Task: estimate the ML-r²SCAN result for Mg3Si7AgSb21 (space group I4/mcm) (at 300 K).
Answer: monoisotopic lattice thermal conductivity 1.03 W/m·K

Task: estimate the ML-HSE result for a substitutional Li impurity at the Zn site in KZnP (space group P4/nmm) (remark: further charges may be stable).
Answer: (0/-1) acceptor level above the valence band 0.06 eV

Task: estimate the ML-r²SCAN result for amorphous hafnium aluminum oxynitride (Al/(Hf+Al) = 0.49, N/(N+O) = 0.08) (remark: a learned potential made the glass).
Answer: static k value 14.7

Q: What does ML-r²SCAN+U and HSE06 give for Ba2FeBiO6 (space group Fm-3m)?
A: The high-frequency dielectric constant is 5.68.

Q: What does ML-r²SCAN give for amorphous Si0.58Na0.27P0.15O1.67 (remark: a learned potential made the glass)?
A: The static k value is 5.01.

Q: What does ML-r²SCAN give for a film of Zn on Al2O3, interfacial oxygen 4.5 nm⁻² (remark: a learned potential made the glass)?
A: The work per unit area to separate the interface without relaxation is 2.53 J/m^2.

Q: What does ML-r²SCAN give for the (001) surface of YbPdCu (space group Imma)?
A: The energy of adsorption of NH3 (r²SCAN meta-GGA) is -0.90 eV.

Q: What does ML-r²SCAN+U give for BaVF6 (space group Fm-3m)?
A: The modulus of rigidity is 13.0 GPa.